To the reader: each result here is what a machine-learned model estimates the named functional would give, not a calculation or measurement. Some random noise has been added.

Turning to an extra titanium atom between lattice sites attached to a vacancy decorated with four Bi on adjacent substitutional sites in diamond-cubic Ge (Fd-3m), the ML-predicted DFT-HSE06 attachment energy (one extra neutral interstitial joining a neutral cluster, positive if bound) amounts to about 0.99 eV.
The interface segregation energy (lowest-energy interface site minus semiconductor bulk site) for the Ag_i defect in the interfacial region of Ru/Si(111) (remark: an idealized interface), according to ML-predicted DFT-r2SCAN, is -2.19 eV.
Question: For an interstitial manganese atom placed at the C<sub>49</sub>-TiSi<sub>2</sub>-on-Ge(111) interface (remark: an idealized interface), what is the segregation energy (dopant energy at the best interface site minus that inside the semiconductor) in ML-predicted DFT-r2SCAN? Answer: -2.9 eV.
The predicted interface segregation energy for aluminum substituting for Si at the buried interface of Mo<sub>8</sub>P<sub>5</sub>-covered Si(111) (remark: an idealized interface), using ML-predicted DFT-r2SCAN, is -1.5 eV.
At the ML-predicted r2SCAN+rVV10 level, the relaxed film-substrate work of separation for Cu(111) in contact with MoSi-terminated Mo<sub>3</sub>Si(001) across an interface containing titanium at 2/3 monolayer coverage (remark: this method has passed no lab check, and failed one on pairs that react) is 3.4 J/m².
The ML-predicted r2SCAN+rVV10 result for the film-substrate work of separation (including relaxation, with the impurity remaining on the surface where it is more stable) of the Ni(001)/RuO<sub>2</sub>(110) stack with carbon at a dose of 1.1e15 cm^-2 between the layers (remark: this method has passed no lab check, and failed one on pairs that react) is about 1.91 J/m².
At the ML-predicted DFT-r2SCAN level, the solute segregation energy (energy with the dopant at its preferred interface site less that with it in the semiconductor) for a single zinc interstitial at the junction of ScCu<sub>2</sub>Ga and Ge(001) (remark: an idealized interface) is -2.5 eV.
The table lists the ML-predicted DFT-r2SCAN bulk-to-interface transfer energy (dopant energy at the best interface site minus that in the semiconductor) for BaSi<sub>6</sub> (relaxed from COD 8103027) on Si(001) with interstitial chromium at the interface (remark: an idealized interface) as about -1.0 eV.
For a Ba_Si-Ge_Si pair in zinc-blende SiC, the association energy (> 0 is attractive) for neutral pair from neutral constituents expected from ML-predicted DFT-HSE06 is -0.1 eV.
The ML-predicted DFT-r2SCAN segregation energy (final minus initial energy as the dopant leaves the semiconductor interior for the best interface site) for an interface between Ti<sub>5</sub>Si<sub>3</sub> and Ge(110) containing one chlorine atom in an interstitial position (remark: an idealized interface) is -3.4 eV.
We report the ML-predicted DFT-HSE06 binding energy for neutral pair from neutral constituents (positive = bound) for the complex formed by Cd at a substitutional site and Te at a substitutional site in diamond-cubic Ge as 2.3 eV.
With exchange and correlation described by ML-predicted DFT-r2SCAN, the relaxed adhesion energy (work per area to split the interface, minimized over which surface keeps the impurity) for the Cu(111)/Y<sub>2</sub>O<sub>3</sub>(110) stack with 11.4 atoms of magnesium per square nanometre between the layers (remark: not checked against measurements) is 1.09 J/m².
The value we adopt for the ML-predicted DFT-HSE06 binding energy (positive if they attract) (between neutral defects) of the complex formed by substitutional Br on the N site and substitutional C on the N site in c-boron nitride is 5.3 eV.
If you need the interfacial segregation energy (energy at the preferred interface site, taking the semiconductor interior as zero) for carbon on the Si sublattice in the interfacial region of ZrPt<sub>3</sub>/SiGe(110) (remark: an idealized interface), ML-predicted DFT-r2SCAN gives -0.3 eV.
